Surrogate-model predictions

monoclinic hafnium oxide, Nb-for-Hf substitution neighboring a Nb-for-Hf substitution; ML-predicted HSE; E$_{bind}$ (Fermi level at the host's own trapped hole's level, energy released on pairing) -0.13 eV
alpha-quartz silica [P3$_{2}$21], O vacancy neighboring a Re-for-Si substitution; ML-HSE; E$_{bind}$ (p-type limit, E$_{F}$ = E$_{v}$, energy released on pairing) -2.82 eV
diamond-cubic germanium [Fd-3m], Fe at an interstitial site neighboring substitutional Mg; estimated HSE; E$_{bind}$ (($\mathrm{Mg_{Ge}}$–$\mathrm{Fe_{i}}$)$^{0}$ from $\mathrm{Mg_{Ge}}^{-2}$ + $\mathrm{Fe_{i}}^{+1}$ + h⁺, energy released on pairing) 1.08 eV
4H-silicon carbide, Se-for-Si substitution neighboring a B-for-C substitution; ML-HSE; E$_{bind}$ (($\mathrm{B_{C}}$–$\mathrm{Se_{Si}}$)$^{0}$ from $\mathrm{B_{C}}^{-1}$ + $\mathrm{Se_{Si}}^{+1}$, energy released on pairing) 1.52 eV
alpha-Al2O3 [R-3c], B on Al's site next to Si on Al's site; ML-predicted HSE; E$_{bind}$ (neutral defects, energy released on pairing) 1.11 eV
c-silicon, substitutional Pd neighboring substitutional Cl; ML-HSE; E$_{bind}$ (($\mathrm{Cl_{Si}}$–$\mathrm{Pd_{Si}}$)$^{-1}$ from $\mathrm{Cl_{Si}}^{0}$ + $\mathrm{Pd_{Si}}^{-1}$, energy released on pairing) 1.94 eV
zinc-blende SiGe [F-43m], Ni-for-Si substitution neighboring a Be-for-Ge substitution, chemically ordered alloy; ML-estimated HSE; E$_{bind}$ (($\mathrm{Be_{Ge}}$–$\mathrm{Ni_{Si}}$)$^{0}$ from $\mathrm{Be_{Ge}}^{-2}$ + $\mathrm{Ni_{Si}}^{+1}$ + h⁺, energy released on pairing) 1.05 eV
baddeleyite (zirconia), H at an interstitial site neighboring a Fe-for-Zr substitution; ML-HSE; E$_{bind}$ (neutral defects, energy released on pairing) 4.3 eV
3C-gallium phosphide, C-for-P substitution neighboring a C-for-Ga substitution; ML-estimated HSE; E$_{bind}$ (($\mathrm{C_{Ga}}$–$\mathrm{C_{P}}$)$^{0}$ from $\mathrm{C_{Ga}}^{+1}$ + $\mathrm{C_{P}}^{-1}$, energy released on pairing) 0.79 eV
sinoite (disilicon dinitride oxide), Be at an interstitial site neighboring the N vacancy; estimated HSE; E$_{bind}$ (neutral defects, energy released on pairing) 3.5 eV
ZB gallium arsenide, Y-for-Ga substitution neighboring a Sn-for-Ga substitution; ML-HSE; E$_{bind}$ (($\mathrm{Sn_{Ga}}$–$\mathrm{Y_{Ga}}$)$^{+1}$ from $\mathrm{Sn_{Ga}}^{+1}$ + $\mathrm{Y_{Ga}}^{0}$, energy released on pairing) -0.01 eV
β-gallium oxide [C2/m], Fe-for-Ga substitution neighboring a Ba-for-Ga substitution; ML-predicted HSE; E$_{bind}$ (($\mathrm{Ba_{Ga}}$–$\mathrm{Fe_{Ga}}$)$^{-1}$ from $\mathrm{Ba_{Ga}}^{-1}$ + $\mathrm{Fe_{Ga}}^{0}$, energy released on pairing) 0.11 eV
ZB indium phosphide, Si-for-In substitution neighboring a Ca-for-In substitution; ML-predicted HSE; E$_{bind}$ (($\mathrm{Ca_{In}}$–$\mathrm{Si_{In}}$)$^{0}$ from $\mathrm{Ca_{In}}^{-1}$ + $\mathrm{Si_{In}}^{+1}$, energy released on pairing) 0.41 eV
HfZrO$_{4}$ (HZO) [Pc], Y-for-Zr substitution neighboring a Lu-for-Zr substitution, chemically ordered alloy; ML-HSE; E$_{bind}$ (($\mathrm{Lu_{Zr}}$–$\mathrm{Y_{Zr}}$)$^{-2}$ from $\mathrm{Lu_{Zr}}^{-1}$ + $\mathrm{Y_{Zr}}^{-1}$, energy released on pairing) -0.17 eV
bixbyite In2O3 [Ia-3], Ag on In's site next to Mo on In's site; surrogate HSE; E$_{bind}$ (n-type limit, E$_{F}$ = E$_{c}$, energy released on pairing) 1.48 eV
InGaZnO4 [P2/m], Ta on Ga's site next to Ti on Zn's site, an ordered alloy; ML-predicted HSE; E$_{bind}$ (($\mathrm{Ta_{Ga}}$–$\mathrm{Ti_{Zn}}$)$^{+2}$ from $\mathrm{Ta_{Ga}}^{+2}$ + $\mathrm{Ti_{Zn}}^{+2}$ + 2 e⁻, energy released on pairing) -0.75 eV
wurtzite zinc oxide [P6$_{3}$mc], Na-for-Zn substitution neighboring a Hf-for-Zn substitution; ML-HSE; E$_{bind}$ (($\mathrm{Hf_{Zn}}$–$\mathrm{Na_{Zn}}$)$^{+1}$ from $\mathrm{Hf_{Zn}}^{+2}$ + $\mathrm{Na_{Zn}}^{-1}$, energy released on pairing) 1.06 eV
wurtzite AlN [P63mc], C on Al's site next to Na on Al's site; ML-predicted HSE; E$_{bind}$ (E$_{F}$ = E$_{v}$ + E$_{g}$/2, energy released on pairing) 1.84 eV